Rough figures, taken from calculations and perturbed at random

formula & space group & system & functional & remark & result \\
\hline
hafnium dioxide (HfO$_{2}$) & Pca2$_{1}$, no. 29 & complex formed by aluminum substituting for hafnium and aluminum substituting for hafnium & approximate hybrid DFT (HSE06) & the host may rearrange around Al_Hf–Al_Hf(0) & (0/2-) transition level above the valence band 1.48 eV \\
4H-carborundum & - & complex formed by arsenic substituting for silicon and magnesium substituting for silicon & approximate hybrid DFT (HSE06) & - & acceptor ionization energy (0/-) 0.9 eV \\
low quartz (silicon dioxide) & - & complex formed by fluorine substituting for oxygen and a vacant silicon site & approximate hybrid DFT (HSE06) & F_O–v_Si(-3) may not be converged; v_Si(-4) may not be converged & binding energy (positive means attraction) for Fermi energy at the conduction band edge 1.13 eV \\
wolfram (W) & - & interstitial hydrogen diffusion & approximate DFT (r2SCAN) & - & energy barrier for three-dimensional migration 0.46 eV \\